Throughout this document, values are a machine-learned model's estimates of what the named functional would produce, not calculations or measurements. Some random noise has been added.

Question: For the W_i defect at the plane of contact between YGa6 and Si(001) (remark: an idealized interface), what is the bulk-to-interface transfer energy (dopant energy at the best interface site minus that in the semiconductor) in surrogate r2SCAN? Answer: about -1.54 eV.
The surrogate HSE06 data give the pair binding energy (neutral charge states, negative if unbound) for one Mo atom in an interstitial position and the N_O substitutional defect side by side in rutile SnO2 as 3.59 eV.
Applied to the vacancy-centred In3SiV cluster in germanium, surrogate HSE06 gives the total neutral-cluster binding energy as about 3.2 eV.
The value we adopt for the surrogate r2SCAN work of separation (relaxed separated slabs minus the joined interface, per unit area, with the impurity on its preferred side) of the Sn(100)/δ-MoN-type MoN(0001) junction incorporating 4.4 C atoms per square nanometre (remark: not checked against measurements) is 1.31 J/m².
